1. ZrIrBi (P-62c), neutral Zr vacancy, Zr-rich: ML-DFT-r2SCAN E<sub>f</sub> 3.22 eV